Calculated results with some random noise added

{"formula": "O₂Zr", "sg": "P2₁/c, No. 14", "case": "O-vacancy-assisted migration of O-site F, monoclinic, +3 charge state", "xc": "approximate r²SCAN", "remark": "The guest and the vacancy have formal charges of one sign, so they may repel, and be kept together only by the definition", "E_mig within the (1 0 0) plane [eV]": 1.3}
{"formula": "α-quartz SiO2", "sg": "P3221", "case": "C on Si's site next to interstitial Cu", "xc": "approximate HSE06", "remark": "C_Si–Cu_i can rearrange into a lower defect", "pair binding energy for C_Si (q = 0) + Cuᵢ (q = +2) -> (C_Si–Cuᵢ) (q = +2) (positive means attraction) [eV]": 0.2}
{"formula": "diamond-cubic Ge", "sg": "Fd-3m", "case": "C on Ge's site next to a vacancy of Ge", "xc": "approximate HSE06", "E(-/2-) - E_VBM [eV]": 0.33}
{"formula": "m-HfO₂", "case": "complex of Sn incorporated on the Hf sublattice and the O self-interstitial (Sn_Hf–Oᵢ)", "xc": "approximate HSE06", "remark": "the host may rearrange around Sn_Hf–O_i(-4)", "pair binding energy for Sn_Hf (q = -2) + Oᵢ (q = -2) -> (Sn_Hf–Oᵢ) (q = -4) (positive means attraction) [eV]": -0.29}
{"formula": "ZnO", "sg": "P63mc", "case": "S migration by the vacancy mechanism, wurtzite, on O's site, paired with a vacancy of O, charge 0", "xc": "approximate r²SCAN", "remark": "In r2SCAN, at the highest saddle, a mostly filled level lies 0.18 eV above the host's conduction edge, so with that method's gap the defect may not hold this charge there", "E_mig within the (0 0 1) plane [eV]": 2.58}
{"formula": "zinc-blende GaP", "sg": "F-43m", "case": "Te on P's site next to a vacancy of P", "xc": "approximate HSE06", "remark": "Te_P–v_P can rearrange into a lower defect; v_P can rearrange into a lower defect", "pair binding energy for Fermi energy at the valence band edge (positive means attraction) [eV]": -0.15}
{"formula": "MgO", "case": "complex of F incorporated on the O sublattice and a vacant O site (F_O–Va_O)", "xc": "approximate HSE06", "remark": "at or just beyond a band edge in HSE06", "E(+/0) - E_VBM [eV]": 6.78}
{"formula": "CaF₂", "sg": "Fm3̄m, No. 225", "case": "complex of La incorporated on the Ca sublattice and a vacant F site (La_Ca–Va_F)", "xc": "approximate HSE06", "pair binding energy for La_Ca (q = +1) + Va_F (q = -1) -> (La_Ca–Va_F) (q = 0) (positive means attraction) [eV]": 0.59}
{"formula": "4H-CSi", "case": "complex of F incorporated on the C sublattice and Mg incorporated on the Si sublattice (F_C–Mg_Si)", "xc": "approximate HSE06", "E(+/-) - E_VBM [eV]": 1.86}
{"formula": "beta-Si3N4", "sg": "P63/m", "case": "Mg on Si's site next to a vacancy of N", "xc": "approximate HSE06", "pair binding energy for Mg_Si (q = -2) + Va_N (q = -1) -> (Mg_Si–Va_N) (q = -3) (positive means attraction) [eV]": -0.37}
{"formula": "C", "sg": "Fd-3m", "case": "Be on C's site next to O on C's site", "xc": "approximate HSE06", "pair binding energy for Be_C (q = -2) + O_C (q = 0) -> (Be_C–O_C) (q = -2) (positive means attraction) [eV]": 2.58}
{"formula": "HfZrO4", "sg": "Pc", "case": "Ga on Hf's site next to Y on Hf's site, an ordered alloy", "xc": "approximate HSE06", "remark": "the host may rearrange around Ga_Hf–Y_Hf(0)", "E(0/-) - E_VBM [eV]": 1.22}
{"formula": "zircon (O₄SiZr)", "case": "complex of a vacant Zr site and a H interstitial (Va_Zr–Hᵢ)", "xc": "approximate HSE06", "remark": "v_Zr(-4) may not be converged", "pair binding energy for Va_Zr (q = -4) + Hᵢ (q = +1) -> (Va_Zr–Hᵢ) (q = -3) (positive means attraction) [eV]": 2.67}
{"formula": "zincblende GeSi", "sg": "F4̄3m, No. 216", "case": "complex of Ga incorporated on the Si sublattice and Sb incorporated on the Si sublattice (Ga_Si–Sb_Si), ordered alloy phase", "xc": "approximate HSE06", "pair binding energy for Ga_Si (q = -1) + Sb_Si (q = +1) -> (Ga_Si–Sb_Si) (q = 0) (positive means attraction) [eV]": 0.13}
{"formula": "CuAu-I ordered As₂GaIn", "sg": "P4̄m2, No. 115", "case": "complex of Zn incorporated on the Ga sublattice and a H interstitial (Zn_Ga–Hᵢ), ordered alloy phase", "xc": "approximate HSE06", "pair binding energy for neutral defects (positive means attraction) [eV]": 1.26}
{"formula": "β-Ga₂O₃", "sg": "C2/m, No. 12", "case": "complex of Al incorporated on the Ga sublattice and S incorporated on the O sublattice (Al_Ga–S_O)", "xc": "approximate HSE06", "pair binding energy for Fermi energy at the conduction band edge (positive means attraction) [eV]": 0.1}
{"formula": "In₂O₃", "sg": "Ia3̄, No. 206", "case": "O-vacancy-assisted migration of O-site Cl, bixbyite, +3 charge state", "xc": "approximate r²SCAN", "migration energy (E_m) for three-dimensional transport [eV]": 2.12}
{"formula": "TeZn", "case": "complex of P incorporated on the Te sublattice and P incorporated on the Te sublattice (P_Te–P_Te)", "xc": "approximate HSE06", "pair binding energy for P_Te (q = -1) + P_Te (q = -1) + 2 h⁺ -> (P_Te–P_Te) (q = 0) (positive means attraction) [eV]": 0.79}
{"formula": "wurtzite AlN", "sg": "P63mc", "case": "C on N's site next to Mg on Al's site", "xc": "approximate HSE06", "remark": "C_N–Mg_Al(+4) can rearrange into a lower defect; C_N–Mg_Al(+4) may not be converged; C_N(+4) may not be converged", "pair binding energy for C_N (q = +4) + Mg_Al (q = 0) -> (C_N–Mg_Al) (q = +4) (positive means attraction) [eV]": 2.81}
{"formula": "zincblende BN", "case": "complex of C incorporated on the N sublattice and a vacant N site (C_N–Va_N)", "xc": "approximate HSE06", "remark": "C_N–v_N can rearrange into a lower defect; v_N can rearrange into a lower defect", "pair binding energy for C_N (q = -1) + Va_N (q = -1) -> (C_N–Va_N) (q = -2) (positive means attraction) [eV]": 0.46}
{"formula": "rutile SnO2", "sg": "P42/mnm", "case": "F on O's site next to In on Sn's site", "xc": "approximate HSE06", "pair binding energy for F_O (q = +1) + In_Sn (q = -1) -> (F_O–In_Sn) (q = 0) (positive means attraction) [eV]": 0.86}
{"formula": "O₃SrTi", "sg": "I4/mcm, No. 140", "case": "interstitial Au (Auᵢ) diffusion, tetragonal, +3 charge state", "xc": "approximate r²SCAN", "remark": "r2SCAN's barrier changed by -0.31 eV from the smaller supercell to the larger, so it may not be converged in the cell's size", "migration energy (E_m) for three-dimensional transport [eV]": 2.61}
{"formula": "GaInO₄Zn", "sg": "P2/m, No. 10", "case": "interstitial Sb (Sbᵢ) diffusion, ordered crystalline, +5 charge state", "xc": "approximate HSE06", "remark": "In r2SCAN a form with the displaced host atom further from the guest, or the host further rearranged, lies up to 0.8 eV below the lowest compact form; The lowest form's or the saddle's largest moves, in the smaller cell and then in HSE06, add up to over 0.8 Å, so HSE06's value is less sure", "E_mig along [0 1 0] [eV]": 2.04}
{"formula": "GaN", "sg": "P63mc", "case": "Li migration by the interstitial mechanism, wurtzite, charge +1", "xc": "approximate r²SCAN", "E_mig along [0 0 1] [eV]": 0.48}